Machine-learning estimates, not calculations

| Crystal | Symmetry | Case | Theory | Remark | Result |
|---|---|---|---|---|---|
| wurtzite GaN | P6_3mc | Cu_i-Ni_i complex | estimated HSE06 | shallow levels aren't counted | transition level above valence band (+1/-1) 3.05 eV |
| A-type La2O3 | - | Si_La-Cl_i complex | ML-HSE06 | shallow levels aren't counted | transition level above valence band (+2/+1) 2.29 eV |
| alpha-Al2O3 | R-3c | interstitial C next to interstitial H | surrogate HSE06 | shallow levels aren't counted | transition level above valence band (+1/0) 4.29 eV |
| monoclinic HfO2 | P2_1/c | As_Hf-F_i complex | surrogate HSE06 | shallow levels aren't counted | transition level above valence band (-2/-4) 5.05 eV |
| diamond cubic Si | Fd-3m | Co_Si-Sb_Si complex | ML-predicted HSE06 | shallow levels aren't counted | transition level above valence band (+1/0) 0.38 eV |
| monoclinic ZrO2 | P21/c | Ca on Zr's site next to Na on Zr's site | estimated HSE06 | shallow levels aren't counted | transition level above valence band (-3/-5) 2.35 eV |
| 4H-SiC | P63mc | Ge on C's site next to interstitial H | surrogate HSE06 | shallow levels aren't counted | transition level above valence band (+1/-1) 1.88 eV |
| h-BN | P6_3/mmc | Ca_B-Si_B complex | ML-predicted HSE06 | shallow levels aren't counted | transition level above valence band (+2/+1) 0.44 eV |